crystal  symmetry  case  method  remark  result
AgC3O2N4H3  P-1  -  ML-HSE  -  ion-clamped dielectric constant 2.95
K2BaH6  Cmcm  -  ML-r²SCAN  -  heat of formation -0.36 eV per atom
InSbO3  P41  -  ML-r2SCAN and r2SCAN+rVV10  -  ion-clamped dielectric constant 4.42
NbMg2N3  C2/c  carbon substituting for nitrogen  ML-HSE  further charges may be stable  (0/-) CTL above the VBM 0.48 eV
Al5Ga4Sb9  C2  interstitial magnesium  an ML model of the study of a defect (r2SCAN+rVV10, against HSE06's band edges)  further charges may be stable  defect formation enthalpy at mid-gap EF under the growth conditions most favourable to the defect 1.86 eV
Nb7Cu3O19  C2  (021) facet, from the bulk band edges  ML-r²SCAN  -  VBM depth below vacuum 6.23 eV
PbCsBrCl2  Amm2  -  ML-r2SCAN+rVV10  -  effective mass of holes 0.273 m₀
GaAuNi3  R-3m  -  ML-r²SCAN  -  heat of formation -0.13 eV per atom
Pt6BaGe  R-3m  -  ML-r²SCAN  -  compression modulus 151 GPa
ThSrLi2Se4  P2/m  -  ML-r2SCAN+rVV10  -  effective mass of holes 1.13 m₀
Pd3Pb on AlGaN2(000-1)  -  -  ML-r2SCAN with HSE06 band edges  this method failed a lab check  Schottky barrier to the conduction band 2.91 eV
orthorhombic ZrPtGe(001) on top of orthorhombic InGaN2(010) [wurtzite (10-10)]  -  -  ML-r2SCAN+rVV10 with HSE06 band edges  this method failed a lab check  Schottky barrier to the conduction band -0.03 eV
La15Si2Sn8GeBi4  Cmm2  -  ML-r²SCAN  -  compression modulus 54 GPa
Y2SiO5(−111)–Ti(0001) interface  -  -  ML-r2SCAN+rVV10  this method failed a lab check  work of separation W_sep 1.95 J/m^2
Al0.3125Ga0.6875As0.375Sb0.625/In0.75Al0.25P on In0.0625Al0.9375P(001)  -  -  ML-HSE06 with spin–orbit coupling  this method failed a lab check  conduction band discontinuity ΔEc (positive if higher in the second layer) 0.01 eV
SnNa6P4  P-43n  -  ML-r2SCAN+rVV10  -  predicted VBM–CBM gap 1.35 eV
KAgMgS2  P3m1  -  ML-r²SCAN  -  predicted VBM–CBM gap 1.62 eV
ZrSc8O6  R-3  -  ML-r²SCAN  -  r2SCAN plasma frequency 2.03 eV
monolayer WS2 on NbSe2  -  -  ML-r2SCAN+rVV10 with HSE06 band edges  this method failed a lab check  Schottky barrier to the conduction band 1.75 eV
Hg6FeO8  P63  (11-20) surface  ML-RPBE  -  E_ads(C) from RPBE 3.67 eV
SrLa2YFe  P4/mmm  -  ML-r²SCAN  -  free-carrier plasma frequency 2.53 eV
Bi2CdS4  R-3m  (01-15) surface  an ML model of the study of adsorption in HSE06 (starting from r2SCAN+rVV10's structures)  -  HSE06-calculated oxygen adsorption energy ΔE_O 1.86 eV
strontium pyrophosphate  C2/m  (20-5) facet, from the bulk band edges  ML-HSE  -  VBM depth below vacuum 7.51 eV
Na3GdFe3O15As3  P63/m  -  ML-HSE  -  predicted VBM–CBM gap 3.61 eV
MnVK2H6  Fm-3m  -  ML-r2SCAN+rVV10  -  shear modulus 37.1 GPa
Y3O2F5  Pnma  -  ML-DD-r2SCANH with spin-orbit coupling  -  predicted VBM–CBM gap 9.38 eV
Co3FeVZr3  Pma2  -  ML-r²SCAN  -  orientation-averaged linear expansion coefficient α(300 K) 8.7 ppm/°C
Al4BeP4Se  Pmn21  -  ML-r²SCAN  -  static k value 9.4
SnHfO4  I-4m2  (001) facet, from the bulk band edges  ML-HSE  -  VBM depth below vacuum 8.31 eV
two-layer BiSe2Br2  -  -  ML-r2SCAN+rVV10  this method failed a lab check  ideal work of separation 0.225 J/m^2
ThNGe4  Amm2  (102) facet  ML-RPBE  -  E_ads(N) from RPBE -0.13 eV
wadeite (ZrK2Si3O9)  -  barium substituting for potassium, under the most favorable growth conditions for the defect  ML-r2SCAN with HSE06 band edges  further charges may be stable  formation energy ΔEf with the Fermi level at the center of the bandgap -0.90 eV